Estimates from a network trained on simulations for materials that may not exist:

Al0.6875Ga0.3125As0.6875P0.3125/InGaP (In content 50%) heterojunction on GaAs(001) / ML-HSE06 + SOC (remark: this method failed a lab check) / hole barrier from the first layer into the second layer: 0.0 eV
BaRuPF (space group R-3) / ML-r2SCAN / shear modulus μ: 39 GPa
CsSmHP3O10 (space group P-1) / ML-r2SCAN / clamped-ion dielectric permittivity ε(∞): 2.6
cubic holmium monotelluride (100)/rhombohedral bismuth telluride (0001) / ML-r2SCAN+rVV10 with HSE06 band edges (remark: this method failed a lab check; 4f levels left out) / n-SBH: -0.9 eV
two-layer NbNi2Se3 slab / ML-r2SCAN+rVV10 (remark: this method failed a lab check) / W_sep: 0.35 J m⁻²
Al0.375Ga0.625Sb/In0.9375Al0.0625As on InAs(110) / ML-HSE06 + SOC (remark: this method failed a lab check) / electron barrier from the first layer into the second layer: -1.2 eV
tetragonal tungsten trioxide (001)/orthorhombic InGaN2(010) [wurtzite (10-10)] junction / ML-r2SCAN+rVV10 with HSE06 band edges / hole barrier from the film into the substrate: -1.7 eV
Fm-3m La(100) on Fddd TiSi2(001), fit 3 / ML-r2SCAN+rVV10 (remark: this method failed a lab check) / ideal work of separation: 2.4 J m⁻²
Y5AlGe3O15 (space group I-4m2) / ML-r2SCAN / clamped-ion dielectric permittivity ε(∞): 3.6
La4HgTe3 (space group Cmmm), (041) facet / ML-r2SCAN+rVV10 / surface energy γ: 0.7 J m⁻²
Sb (space group P63/mmc), Al as a dilute alloying solute / ML-r2SCAN / solution energy E_sol (elemental solute reference): 0.3 eV
CsU(PO4)2 (space group Cmmm) / ML-r2SCAN+U / electron effective mass: 7 m0
indium arsenide (100) covered by YCu2 / ML-r2SCAN with HSE06 band edges (remark: this method failed a lab check) / n-SBH: -0.7 eV
Li5In2Cu3O10 (space group C2/m) / ML-r2SCAN / shear modulus μ: 55 GPa
zinc selenide (001) covered by MoIr / ML-r2SCAN / interface energy per unit area: 1.7 J m⁻²
Ca4Sc7TiZr4AsS23 (space group P1) / ML-DD-r2SCANH with spin-orbit coupling / predicted band gap: 1.8 eV